Approximate values from a learned model.

Ga2Fe5AgAs2PdPt9 [P3] by ML-r2SCAN meta-GGA -> resistivity times mean free path 18.7 ×10⁻¹⁶ Ω m²
CoRh3Zn4 [Ia-3] by ML-r2SCAN meta-GGA -> resistivity times mean free path 13.3 ×10⁻¹⁶ Ω m²
La4MgNi [F-43m] by ML-r2SCAN meta-GGA -> resistivity times mean free path 38.2 ×10⁻¹⁶ Ω m²
ZrPd9Sb2 [Imm2] by ML-r2SCAN meta-GGA -> resistivity times mean free path 21.4 ×10⁻¹⁶ Ω m²
CrHg3Sr [Cm] by ML-r2SCAN meta-GGA -> resistivity times mean free path 24.6 ×10⁻¹⁶ Ω m²
Ag8VGe2 [P-1] by ML-r2SCAN meta-GGA -> resistivity times mean free path 27.6 ×10⁻¹⁶ Ω m²
BiScSbO6 [P-31c] by ML-r2SCAN meta-GGA -> resistivity times mean free path 32.2 ×10⁻¹⁶ Ω m²
Au2PdSn6 [P-3m1] by ML-r2SCAN meta-GGA -> resistivity times mean free path 14.1 ×10⁻¹⁶ Ω m²
Y2Sc3Au2 [C2/m] by ML-r2SCAN meta-GGA -> resistivity times mean free path 31.7 ×10⁻¹⁶ Ω m²
Ni3Ca2Cu [C2/m] by ML-r2SCAN meta-GGA -> resistivity times mean free path 16.8 ×10⁻¹⁶ Ω m²
ScNb2B6 [P6/mmm] by ML-r2SCAN meta-GGA -> resistivity times mean free path 10.7 ×10⁻¹⁶ Ω m²
Ti12NbGa2Sn2As4N2 [P2/m] by ML-r2SCAN meta-GGA -> resistivity times mean free path 24.0 ×10⁻¹⁶ Ω m²
Si3Mo4Pt18Rh6 [P2/m] by ML-r2SCAN meta-GGA -> resistivity times mean free path 15.6 ×10⁻¹⁶ Ω m²
Pr2Rh5Ge3 [Ibam] by ML-r2SCAN meta-GGA -> resistivity times mean free path 26.2 ×10⁻¹⁶ Ω m²
MgZr5Mn4 [P4/mmm] by ML-r2SCAN meta-GGA -> resistivity times mean free path 18.9 ×10⁻¹⁶ Ω m²
MnAlNi2P2 [Fm-3m] by ML-r2SCAN meta-GGA -> resistivity times mean free path 20.0 ×10⁻¹⁶ Ω m²
Hf3RuSb6 [R-3] by ML-r2SCAN meta-GGA -> resistivity times mean free path 33.1 ×10⁻¹⁶ Ω m²
ZrFe5 [P6/mmm] by ML-r2SCAN meta-GGA -> resistivity times mean free path 12.7 ×10⁻¹⁶ Ω m²
CaCo3C [Pm-3m] by ML-r2SCAN meta-GGA -> resistivity times mean free path 26.6 ×10⁻¹⁶ Ω m²
Cr4RuFe [F-43m] by ML-r2SCAN meta-GGA -> resistivity times mean free path 14.4 ×10⁻¹⁶ Ω m²
Sc5Cu2Ag [I4/mcm] by ML-r2SCAN meta-GGA -> resistivity times mean free path 24.1 ×10⁻¹⁶ Ω m²
IrSi [Pm-3m] by ML-r2SCAN meta-GGA -> resistivity times mean free path 10.0 ×10⁻¹⁶ Ω m²
Y2AuSi3In4 [I4] by ML-r2SCAN meta-GGA -> resistivity times mean free path 22.7 ×10⁻¹⁶ Ω m²
ZrNbZnIr [P4/mmm] by ML-r2SCAN meta-GGA -> resistivity times mean free path 11.8 ×10⁻¹⁶ Ω m²